Estimated by a model fitted to DFT

crystal	functional	work per unit area to separate the interface into two free surfaces [J/m²]
R-3m Bi(01-12) on Pm-3m YMg(110)	estimated r2SCAN+rVV10	1.82
Nb<sub>3</sub>Sn(111) [Pm-3n] covered by Ho(10-11) [P6<sub>3</sub>/mmc]	estimated r2SCAN+rVV10	3.11
Mg<sub>2</sub>GeO<sub>4</sub>(111) [Fd-3m] covered by RbO(011) [Immm]	estimated r2SCAN+rVV10	0.79
Im-3m W(110) on P-3m1 Zr5Te6(11-20)	estimated r2SCAN+rVV10	3.03